Surrogate-model predictions

According to ML-HSE06, a complex of substitutional Ba on the Si sublattice and a F atom at an interstitial site in α-quartz SiO2 in P3221 has a binding energy (positive if they attract) (between neutral defects) of 2.43 eV.
According to surrogate HSE06, the nearest-neighbour configuration of one Na atom in place of a host Hf atom and an extra Ni atom between lattice sites in HfO2 in Pca21 (remark: shallow levels aren't counted) has a E(-4/-5) − E_VBM of 5.93 eV.
At the surrogate HSE06 level, Te at a site normally held by Si immediately neighbouring the As_Si substitutional defect in 4H-SiC (remark: shallow levels aren't counted) shows a thermodynamic charge transition level (+3/+2) from the valence band of 1.75 eV.
At the ML-HSE06 level, the Zr_Al-C_i pair in w-AlN shows a complex binding energy, Zr_Al(0) + C_i(-2) → Zr_Al–C_i(-2) of 1.49 eV.
At the surrogate r2SCAN level, diffusing Ti interstitials carrying total charge +4 in Si3N4 (β-phase) shows an energy barrier for diffusion (excluding formation) of 0.62 eV.
According to surrogate HSE06, a single Sn atom replacing In and B at a site normally held by In on neighbouring sites in InGaZnO4 in P2/m (an ordered alloy) has a binding energy (positive if they attract) (B_In(+1) + Sn_In(+1) → B_In–Sn_In(+2)) of -0.21 eV.
According to ML-estimated HSE06, the B_Si-Li_i pair in Si-I has a binding energy (positive if they attract) (between neutral defects) of 1.48 eV.
At the ML-predicted HSE06 level, F on As's site next to O on As's site in zinc-blende GaAs shows a pair binding energy at total charge +1 of 1.06 eV.
According to ML-estimated HSE06, a defect pair of magnesium substituting for boron and the vanadium interstitial in hexagonal boron nitride has a pair binding energy for neutral defects (energy cost of separating the pair) of 4.67 eV.
At the ML-estimated HSE06 level, an extra Mn atom between lattice sites as a nearest neighbour of Se occupying one Sb site in zinc-blende GaSb in F-43m (remark: shallow levels aren't counted) shows a +1/0 level, VBM-referenced of 0.6 eV.
According to ML-predicted HSE06, the Fe_Sn-Na_Sn complex in rutile SnO2 has a E_B (neutral) of 1.63 eV.
According to ML-predicted r2SCAN, interstitial I with charge -1 in HfSiO4 in I41/amd (zircon-type) has a rate-limiting migration barrier of 0.3 eV.